# Learned estimates of DFT results for known or invented materials

ML-r²SCAN gives LaMg2Pt4Al (R-3m) a plasma frequency of 4.47 eV.
ML-r²SCAN predicts that FeAgZn2 (R-3m) has a plasma frequency of 4.63 eV.
ML-r²SCAN gives ErFeIr (Imma) a plasma frequency of 3.59 eV.
ML-r²SCAN predicts that SrY₃Hf₆Nb₁₀ (No. 225) has a plasma frequency of 3.29 eV.
ML-r²SCAN predicts that Chevrel phase CdMo₆Se₈ has a plasma frequency of 1.36 eV.
ML-r²SCAN predicts that Y₄Sc₃ZnIn₂Co (No. 2) has a plasma frequency of 1.57 eV.
ML-r²SCAN predicts that Pd₆YTeS (No. 107) has a plasma frequency of 3.26 eV.
ML-r²SCAN predicts that Pd8AgBa2 (Immm) has a plasma frequency of 2.90 eV.
ML-r²SCAN predicts that Hg₄CaTa₃O₁₂ (No. 229) has a plasma frequency of 1.82 eV.
ML-r²SCAN predicts that AgMnTiS₄ (No. 1) has a plasma frequency of 0.81 eV.
ML-r²SCAN gives Nb₄C₃Sb₂ (No. 166) a plasma frequency of 4.57 eV.
ML-r²SCAN gives TaVC (P-62m) a plasma frequency of 2.39 eV.
ML-r²SCAN gives BaNi3Al2 (P6/mmm) a plasma frequency of 4.36 eV.
ML-r²SCAN gives Sr₃Pd₆Ga₂ (No. 229) a plasma frequency of 2.98 eV.
ML-r²SCAN predicts that ScNiIrZn (No. 47) has a plasma frequency of 3.55 eV.
ML-r²SCAN predicts that Li₃Ti₃CoNi₉Pt₂ (No. 189) has a plasma frequency of 2.58 eV.
ML-r²SCAN predicts that AuTiCo₂Ir₂Zn₂ (No. 115) has a plasma frequency of 3.62 eV.
ML-r²SCAN predicts that LiEu₃Mg₈In₃Ge₆ (No. 99) has a plasma frequency of 2.22 eV.
ML-r²SCAN predicts that Sc₆Si₅ (No. 194) has a plasma frequency of 1.85 eV.
ML-r²SCAN predicts that LaN₂ (No. 139) has a plasma frequency of 4.82 eV.
ML-r²SCAN gives In₂Ag₃F₄ (No. 69) a plasma frequency of 3.75 eV.
ML-r²SCAN predicts that Sc₃ZnW (No. 221) has a plasma frequency of 3.60 eV.
ML-r2SCAN+rVV10, from the Fermi surface predicts that TlSrNi₂O₆ (No. 225) has a mean free-carrier plasma frequency ω_pl of 3.27 eV.
ML-r²SCAN gives K₃In₄Bi₄ (No. 12) an unscreened plasma frequency ω_p from the r²SCAN functional of 1.99 eV.
ML-r²SCAN predicts that LaMg₈Sc₃Zn₉Ag₃ (No. 123) has a plasma frequency of 4.25 eV.
ML-r²SCAN predicts that CaPdSb (No. 216) has a plasma frequency of 4.77 eV.
ML-r²SCAN predicts that Ca4PtFe (C2/c) has a plasma frequency of 2.02 eV.
ML-r2SCAN, from the Fermi surface predicts that BaRaSbAsSe₂ (No. 65) has a mean free-carrier plasma frequency ω_pl of 2.41 eV.
ML-r²SCAN predicts that Mg₂Ni₂Si (No. 43) has a plasma frequency of 3.39 eV.
ML-r²SCAN predicts that Ga₄Te₂MoPt₃ (No. 150) has a plasma frequency of 2.68 eV.
ML-r²SCAN gives Y3Pd2Al7 (R-3m) a plasma frequency of 4.01 eV.
ML-r²SCAN predicts that Ca₁₂InGa₃Bi₂ (No. 71) has a plasma frequency of 1.44 eV.